ML estimates for real and hypothetical materials

Calculations on AlOsTe4 [Cmmm] with ML-HSE06 yield an estimated VBM–CBM gap of 0.00 eV.

With ML-r2SCAN+rVV10, we obtain for Al–Hf–O–N glass (29.6 at.% Al, 9.4 at.% Hf, 56.7 at.% O and 4.3 at.% N) (remark: a learned potential made the glass) a Young's modulus E of 162 GPa.

With ML-r2SCAN with HSE06 band edges, we obtain for Pd_C in trigonal Na2PtC2 [P-3m1, trigonal] (remark: further charges may be stable) a trap level E_t − E_v (+/0) of 0.41 eV.

With ML-r²SCAN, we obtain for S and Ag on each other's sites in YAgS [P-62m] (charge: 0) a defect formation energy E_form of a closely spaced antisite pair of 2.22 eV.

With ML-r2SCAN+rVV10 with HSE06 band edges, we obtain for GaS monolayer on a Hf(10-10) electrode (remark: this method failed a lab check) a Schottky barrier Φ_n of 1.76 eV.

Calculations on ZrS3 monolayer on a Ni(100) electrode with ML-r2SCAN+rVV10 with HSE06 band edges (remark: this method failed a lab check) yield a Schottky barrier Φ_n of 0.21 eV.

With ML-HSE06 + SOC, we obtain for an InxAl1−xAs (x = 0.1875)/Al0.625Ga0.375As0.4375Sb0.5625 heterostructure, pseudomorphic on InP(001) (remark: this method failed a lab check) a barrier height for electrons going from In0.1875Al0.8125As to Al0.625Ga0.375As0.4375Sb0.5625 of 0.31 eV.

With ML-r2SCAN+rVV10, we obtain for the Pd(111)/rock salt-type ScN(001) interface (remark: this method failed a lab check) a work of separation W_sep of 2.16 J m-2.